Estimates for ideal, clean interfaces

According to ML-predicted r2SCAN+rVV10, P63/mmc Zn(0001) on Cmcm InBr(010) (remark: this method failed a lab check: work of separation) has a separation work of 0.51 J/m².
At the ML-predicted r2SCAN+rVV10 level, cubic FeSi(100)/cubic GeTe(100) shows a separation work of 2.25 J/m².
At the ML-predicted r2SCAN+rVV10 level, Pt$_{3}$Sn(111)/BaO(001) (remark: this method failed a lab check: a work of adhesion's change between two substrates) shows an ideal work of separation (W$_{sep}$) of 1.02 J/m².
According to ML-predicted r2SCAN+rVV10, L21 Co$_{2}$FeAl(111)/hexagonal YGa$_{2}$(0001) has a separation work of 4.12 J/m².